Estimates for ideal, clean interfaces

Formula & Theory & Remark & Work of separation [J/m²] \\
\hline
NiB(010)/P(010) & ML-r2SCAN+rVV10 & this method failed a lab check: work of separation & 1.13 \\
AlP(110)/YScO$_{3}$(001) & ML-r2SCAN+rVV10 & - & 2.16 \\
YMg(110)/SnO$_{2}$(110) & ML-r2SCAN+rVV10 & this method failed a lab check: work of separation & 3.47 \\
P63/mmc Zr(10-11) on P63/mmc Tc(10-10) & ML-r2SCAN+rVV10 & - & 4.8 \\
Pm-3m MgAu(111) on R3m InSe(0001) & ML-r2SCAN+rVV10 & this method failed a lab check: work of separation & 0.52 \\
V$_{8}$N(100)/PdCoO$_{2}$(01-12) & ML-r2SCAN+rVV10 & - & 4.37 \\
Pmc21 InGaN2(100) [wurtzite (11-20)] on P-3m1 CaZn2P2(10-11) & ML-r2SCAN+rVV10 & - & 1.5 \\
Cmcm HfGe2(010) on Pm-3m ScRh3(110) & ML-r2SCAN+rVV10 & - & 4.64 \\
PtTe(0001)/SnO$_{2}$(100) & ML-r2SCAN+rVV10 & this method failed a lab check: work of separation & 0.37 \\
Ta$_{2}$GaC(0001)/hexagonal La(0001) & ML-r2SCAN+rVV10 & - & 3.22 \\
Au(111)/Pt$_{2}$Si(101) & ML-r2SCAN+rVV10 & - & 2.34 \\
GeS(001)/YN(100) & ML-r2SCAN+rVV10 & - & 0.59 \\
Er(10-10)/CrB(010) & ML-r2SCAN+rVV10 & - & 3.98 \\
P63/mmc Nd(0001) on P63/mmc Li3P(10-10) & ML-r2SCAN+rVV10 & this method failed a lab check: work of separation & 0.99 \\
I-4 Zr3Te(110) on Pnma GdScO3(100) & ML-r2SCAN+rVV10 & this method failed a lab check: work of separation & 2.32 \\
Fe(110)/ReO$_{3}$(110) stack & ML-r2SCAN+rVV10 & this method has passed no lab check, and failed one on pairs that react & 1.5 \\